Surrogate-model predictions

palladium silicide (11-21) (P-62m)/niobium(111) (Im-3m) by ML-predicted r2SCAN+rVV10 -> ideal work of separation 3.84 J m-2